junction between In0.875Ga0.125As0.625P0.375 and GaAs0.75Sb0.25, pseudomorphic on In0.3125Ga0.6875As0.9375P0.0625(001) | ML-HSE06 + SOC (remark: this method failed a lab check) | VBM of In0.875Ga0.125As0.625P0.375 relative to GaAs0.75Sb0.25: -0.3 eV
AlSb/Hg0.0625Zn0.125Cd0.8125Se on InP(001) | ML-HSE06 + SOC (remark: this method failed a lab check) | VBM of AlSb relative to Hg0.0625Zn0.125Cd0.8125Se: 1.3 eV
Si/Si0.15625Ge0.84375 on Si0.75Ge0.25(001) | ML-HSE06 + SOC (remark: this method failed a lab check) | VBM of Si relative to Si0.15625Ge0.84375: -0.8 eV
junction between In0.5Al0.3125Ga0.1875As and In0.75Al0.25P, pseudomorphic on GaAs(001) | ML-HSE06 + SOC (remark: this method failed a lab check) | VBM of In0.5Al0.3125Ga0.1875As relative to In0.75Al0.25P: 0.5 eV
GaAs/In0.25Al0.75P on ZnSe(001) | ML-HSE06 + SOC (remark: this method failed a lab check) | VBM of GaAs relative to In0.25Al0.75P: 0.9 eV
junction between Hg0.1875Mg0.8125S0.3125Se0.6875 and Zn0.6875Cd0.1875Mg0.125Se, pseudomorphic on InP(110) | ML-HSE06 + SOC (remark: this method failed a lab check) | VBM of Hg0.1875Mg0.8125S0.3125Se0.6875 relative to Zn0.6875Cd0.1875Mg0.125Se: -0.5 eV
junction between AlAs and MgS0.625Te0.375, pseudomorphic on GaSb(001) | ML-HSE06 + SOC (remark: this method failed a lab check) | VBM of AlAs relative to MgS0.625Te0.375: 0.9 eV
junction between InP0.8125Sb0.1875 and InP, pseudomorphic on MgS0.6875Se0.3125(110) | ML-HSE06 + SOC (remark: this method failed a lab check) | VBM of InP0.8125Sb0.1875 relative to InP: 0.6 eV
In0.1875Al0.375Ga0.4375As/Cd0.4375Mg0.5625S on ZnTe(110) | ML-HSE06 + SOC (remark: this method failed a lab check) | VBM of In0.1875Al0.375Ga0.4375As relative to Cd0.4375Mg0.5625S: 1.7 eV
junction between In0.4375Al0.5625As0.375Sb0.625 and GaSb, pseudomorphic on Ge(110) | ML-HSE06 + SOC (remark: this method failed a lab check) | VBM of In0.4375Al0.5625As0.375Sb0.625 relative to GaSb: -0.4 eV
Ge0.90625Sn0.09375/Si0.84375Ge0.15625 on InP(001) | ML-HSE06 + SOC (remark: this method failed a lab check) | VBM of Ge0.90625Sn0.09375 relative to Si0.84375Ge0.15625: 0.5 eV
In0.4375Al0.1875Ga0.375As/AlAs on GaAs(001) | ML-HSE06 + SOC (remark: this method failed a lab check) | VBM of In0.4375Al0.1875Ga0.375As relative to AlAs: 0.6 eV
GaSb/Al0.0625Ga0.9375As0.3125Sb0.6875 on In0.375Ga0.625As(001) | ML-HSE06 + SOC (remark: this method failed a lab check) | VBM of GaSb relative to Al0.0625Ga0.9375As0.3125Sb0.6875: 0.3 eV
junction between In0.4375Al0.5Ga0.0625P and InP, pseudomorphic on GaAs(001) | ML-HSE06 + SOC (remark: this method failed a lab check) | VBM of In0.4375Al0.5Ga0.0625P relative to InP: -0.4 eV
junction between In0.6875Al0.3125As0.5625Sb0.4375 and In0.25Al0.75Sb, pseudomorphic on InP(001) | ML-HSE06 + SOC (remark: this method failed a lab check) | VBM of In0.6875Al0.3125As0.5625Sb0.4375 relative to In0.25Al0.75Sb: -0.2 eV
junction between In0.6875Al0.25Ga0.0625P and MgS0.25Se0.75, pseudomorphic on InP(001) | ML-HSE06 + SOC (remark: this method failed a lab check) | VBM of In0.6875Al0.25Ga0.0625P relative to MgS0.25Se0.75: 1.4 eV
ZnSe/AlAs on GaAs(001) | ML-HSE06 + SOC (remark: this method failed a lab check) | VBM of ZnSe relative to AlAs: -0.5 eV
junction between InP and In0.5Al0.5As, pseudomorphic on InAs0.375P0.625(001) | ML-HSE06 + SOC (remark: this method failed a lab check) | VBM of InP relative to In0.5Al0.5As: -0.2 eV
junction between InP and GaAs0.3125P0.6875, pseudomorphic on InP(001) | ML-HSE06 + SOC (remark: this method failed a lab check) | VBM of InP relative to GaAs0.3125P0.6875: -0.5 eV
junction between In0.9375Ga0.0625As and In0.0625Al0.9375Sb, pseudomorphic on In0.8125Al0.1875Sb(001) | ML-HSE06 + SOC (remark: this method failed a lab check) | VBM of In0.9375Ga0.0625As relative to In0.0625Al0.9375Sb: 0.0 eV
junction between In0.625Al0.1875Ga0.1875Sb and InSb, pseudomorphic on In0.8125Ga0.1875Sb(001) | ML-HSE06 + SOC (remark: this method failed a lab check) | VBM of In0.625Al0.1875Ga0.1875Sb relative to InSb: -0.1 eV
junction between In0.25Ga0.75As0.3125Sb0.6875 and AlAs0.3125Sb0.6875, pseudomorphic on InAs0.375P0.625(001) | ML-HSE06 + SOC (remark: this method failed a lab check) | VBM of In0.25Ga0.75As0.3125Sb0.6875 relative to AlAs0.3125Sb0.6875: 0.5 eV
junction between Hg0.6875Zn0.3125S0.5Te0.5 and InAs, pseudomorphic on InAs(001) | ML-HSE06 + SOC (remark: this method failed a lab check) | VBM of Hg0.6875Zn0.3125S0.5Te0.5 relative to InAs: -0.1 eV
junction between In0.1875Al0.125Ga0.6875As0.875Sb0.125 and Al0.5625Ga0.4375P, pseudomorphic on GaAs(110) | ML-HSE06 + SOC (remark: this method failed a lab check) | VBM of In0.1875Al0.125Ga0.6875As0.875Sb0.125 relative to Al0.5625Ga0.4375P: 0.9 eV
Hg0.4375Cd0.5625Se/Hg0.5625Cd0.4375S0.75Te0.25 on Cd0.75Mg0.25Se(110) | ML-HSE06 + SOC (remark: this method failed a lab check) | VBM of Hg0.4375Cd0.5625Se relative to Hg0.5625Cd0.4375S0.75Te0.25: 0.0 eV
junction between In0.3125Ga0.6875Sb and Al0.6875Ga0.3125As0.6875Sb0.3125, pseudomorphic on GaSb(001) | ML-HSE06 + SOC (remark: this method failed a lab check) | VBM of In0.3125Ga0.6875Sb relative to Al0.6875Ga0.3125As0.6875Sb0.3125: 0.5 eV
junction between Al0.1875Ga0.8125As and Ge, pseudomorphic on Si0.25Ge0.75(001) | ML-HSE06 + SOC (remark: this method failed a lab check) | VBM of Al0.1875Ga0.8125As relative to Ge: -0.7 eV
junction between In0.125Al0.125Ga0.75N and ZnO, pseudomorphic on Mg0.0625Zn0.9375O(0001) | ML-HSE06 + SOC (remark: this method failed a lab check) | VBM of In0.125Al0.125Ga0.75N relative to ZnO: 0.0 eV
junction between ZnSe0.875Te0.125 and In0.5Al0.0625Ga0.4375As0.1875P0.8125, pseudomorphic on GaAs0.5P0.5(110) | ML-HSE06 + SOC (remark: this method failed a lab check) | VBM of ZnSe0.875Te0.125 relative to In0.5Al0.0625Ga0.4375As0.1875P0.8125: -0.3 eV
In0.1875Al0.125Ga0.6875As0.875Sb0.125/In0.5Al0.5As0.5P0.5 on InP(001) | ML-HSE06 + SOC (remark: this method failed a lab check) | VBM of In0.1875Al0.125Ga0.6875As0.875Sb0.125 relative to In0.5Al0.5As0.5P0.5: 0.5 eV
In0.4375Al0.5625As0.75P0.25/In0.6875Al0.3125As0.25P0.75 on InP(001) | ML-HSE06 + SOC (remark: this method failed a lab check) | VBM of In0.4375Al0.5625As0.75P0.25 relative to In0.6875Al0.3125As0.25P0.75: 0.1 eV
junction between AlP and InAs, pseudomorphic on GaP(001) | ML-HSE06 + SOC (remark: this method failed a lab check) | VBM of AlP relative to InAs: -1.6 eV